# ML estimates for materials that may not exist

Calculations on KRb2ScBr6 (space group Fdd2) with ML-r²SCAN+rVV10 yield an estimated band-gap energy of 3.78 eV.
Calculations on RaTeMo2O8 (space group C2/c, no. 15) with ML-hybrid DFT (HSE06) yield a high-frequency dielectric constant of 4.27.
With ML-r²SCAN+rVV10 with HSE06 band edges, we obtain for zinc-blende ZnTe(110) grown on monoclinic ZnSiO3(100) a VBM of ZnTe relative to ZnSiO3 of 2.77 eV.
With ML-r²SCAN+rVV10 with HSE06 band edges, we obtain for the Pt(110)–1L-MoS2 interface (remark: this method failed a lab check) an n-type SBH of 0.89 eV.